Surrogate-model predictions

## SiC (P63mc), N_C with a neighbouring V_C, q = -2, 4H
estimated r2SCAN results
migration barrier: 3.69 eV

## bixbyite In2O3, Al atom occupying an In site next to Fe at an In site
ML-predicted HSE06 results
remark: shallow levels aren't counted
ε(0/-1) above the valence band maximum: 2.51 eV

## monoclinic HfO2 (P21/c), substitutional La on the Hf sublattice beside an As_O substitution
estimated HSE06 results
fixed-charge binding energy for As_O(+1) + La_Hf(-1) → As_O–La_Hf(0): 0.83 eV

## Hf0.5Zr0.5O2 in hafnia's polar orthorhombic form, with Hf and Zr in alternate (001) planes, Al on Hf's site next to Cu on Hf's site
ML-estimated HSE06 results
remark: shallow levels aren't counted
-3/-4 thermodynamic level (from VBM): 3.08 eV

## Sc2O3 (Ia-3), Te_i^-2, bixbyite
ML-r2SCAN results
kinetic barrier to long-range diffusion: 1.77 eV

## alpha-Al2O3, complex of substitutional Li on the Al sublattice and interstitial Cl
ML-predicted HSE06 results
remark: shallow levels aren't counted
depth of the -1/-2 level below the CBM: 3.76 eV

## monoclinic ZrO2, nearest-neighbor pair of interstitial Na and a vacancy on the Zr site
ML-HSE06 results
remark: shallow levels aren't counted
thermodynamic charge transition level (-1/-3) from the valence band: 1.77 eV

## crystalline InGaZnO4, with Ga and Zn ordered in rows, nearest-neighbour pair of substitutional Sr on the Ga site and Mn at a site normally held by Zn
ML-estimated HSE06 results
remark: shallow levels aren't counted
+2/+1 transition level relative to the CBM (downward): 2.59 eV

## silicon, nearest-neighbor pair of interstitial silicon and an extra, interstitial carbon atom
ML-estimated HSE06 results
remark: shallow levels aren't counted
transition level above valence band (+1/0): 0.57 eV

## rutile GeO2, single N atom replacing O as a nearest neighbour of Mn at an interstitial site
ML-predicted HSE06 results
charge-conserving binding energy for N_O(-1) + Mn_i(+2) → N_O–Mn_i(+1): 1.8 eV

## SnO, Br_O–V_O pair in charge state +1, tetragonal
estimated r2SCAN results
energy barrier for diffusion (excluding formation): 1.83 eV

## wurtzite GaN, Nb on the Ga site next to substitutional Y on the Ga sublattice
surrogate HSE06 results
remark: shallow levels aren't counted
+2/+1 charge-state transition energy above the VBM: 2.1 eV